A fitted model's guesses for materials that may not exist.

YbTl2Cd2CuSb2S8 (space group I-42m); ML-GW (G0W0@r2SCAN); estimated energy gap: 1.17 eV
Mg2MnPtSe8 (space group P4mm); ML-hybrid DFT (HSE06); estimated energy gap: 0.00 eV
monoclinic Fr2Rb2Ti3S14 (space group C2/c); an ML model of an optimally tuned hybrid with r2SCAN's spin-orbit coupling; estimated energy gap: 2.92 eV
tetragonal Ta2FePt (space group P4/mmm); ML-hybrid DFT (HSE06); estimated energy gap: 0.00 eV
Ce2CuScS5 (space group Cmc21); ML-hybrid DFT (HSE06); estimated energy gap: 1.18 eV
orthorhombic Na2Ga2SiS6 (space group Fdd2); ML-hybrid DFT (HSE06); estimated energy gap: 4.10 eV
Li2CdSnS4 (space group Pmn21); ML-G0W0 with spin-orbit coupling; estimated energy gap: 3.60 eV
monoclinic Ca3SnTe4 (space group P2/c); ML-DD-RSH-CAM with spin-orbit coupling; estimated energy gap: 2.09 eV
Fr2LaAgCl6 (space group P213); ML-hybrid DFT (HSE06); estimated energy gap: 5.27 eV
monoclinic TlGeAsTe3 (space group P21/m); ML-GW (G0W0@r2SCAN); estimated energy gap: 0.71 eV
monoclinic BaYAuTe3 (space group P21/m); ML-hybrid DFT (HSE06); estimated energy gap: 0.85 eV
Ag3IrBr8 (space group P63); ML-hybrid DFT (HSE06); estimated energy gap: 0.00 eV
cubic Zr2MoIr (space group Fm-3m); ML-hybrid DFT (HSE06); estimated energy gap: 0.00 eV
rhombohedral BaCa2TeO6 (space group R-3); ML-hybrid DFT (HSE06); estimated energy gap: 5.17 eV
monoclinic Ca2TeBr3 (space group P21/c); ML-hybrid DFT (HSE06); estimated energy gap: 2.38 eV
orthorhombic YSc7Bi3Se8 (space group P2221); ML-hybrid DFT (HSE06); estimated energy gap: 0.00 eV
trigonal Cs2LiSn3N3 (space group P31m); ML-hybrid DFT (HSE06); estimated energy gap: 1.79 eV
Cu2Si3AgPSe4S7 (space group R3); ML-G0W0 with spin-orbit coupling; estimated energy gap: 2.62 eV
orthorhombic RbCa23Zr3TaO32 (space group Amm2); ML-hybrid DFT (HSE06); estimated energy gap: 5.22 eV
cubic CaScHf3N5 (space group Fm-3m); ML-hybrid DFT (HSE06); estimated energy gap: 0.00 eV
monoclinic Cs2SrV2O7 (space group C2/c); ML-hybrid DFT (HSE06); estimated energy gap: 5.20 eV
tetragonal GaSbO4 (space group I41md); ML-hybrid DFT (HSE06); estimated energy gap: 2.88 eV
orthorhombic Mg2BeO3 (space group Cmc21); ML-G0W0 with spin-orbit coupling; estimated energy gap: 7.66 eV
Sb2BaS4 (space group I-42m); ML-hybrid DFT (HSE06); estimated energy gap: 2.01 eV
orthorhombic NaSr2AlP3 (space group Pccn); ML-DD-RSH-CAM with spin-orbit coupling; estimated energy gap: 1.31 eV
cubic Ba(IO3)2 (space group Pa-3); ML-hybrid DFT (HSE06); estimated energy gap: 5.21 eV
rhombohedral Pb2TeS (space group R-3m); ML-DD-r2SCANH with spin-orbit coupling; estimated energy gap: 0.58 eV
monoclinic C2H10F10N2Np2 (space group C2/c); ML-DD-r2SCANH with spin-orbit coupling; estimated energy gap: 5.64 eV
monoclinic ZrSn8Si3Se24 (space group C2); ML-G0W0 with spin-orbit coupling; estimated energy gap: 1.87 eV
monoclinic Rb2Sr3I8 (space group C2/m); ML-hybrid DFT (HSE06); estimated energy gap: 5.06 eV
cubic Sc2GaS4 (space group Fd-3m); ML-hybrid DFT (HSE06); estimated energy gap: 0.00 eV
Be2ZrF8 (space group P21/c); ML-G0W0 with spin-orbit coupling; estimated energy gap: 10.93 eV